Estimates, from a fitted model

# ML-estimated fundamental gap [eV]; ML-estimated thermal conductivity λ [W m⁻¹ K⁻¹]; ML-estimated formation enthalpy [eV/atom]; ML-estimated characteristic Debye temperature [K]
Tl3Bi1.14Sb0.86Br9 2.28 0.249 -0.78 110
YF0.15I2.85 3.58 0.82 -1.70 130
CdAg0.99Cu0.01PSe4 1.98 0.71 -0.34 180
Pd0.95Zn0.05O 0.78 12.6 -0.66 330
Mn2Al6Ge3Mo2O20 3.43 3.79 -2.64 530
NaLaGe0.7Si0.3S4 3.41 1.19 -1.51 260
Cs2TeS3 2.40 0.59 -0.89 130
Sb0.79Ce0.21OI 2.05 1.16 -1.41 160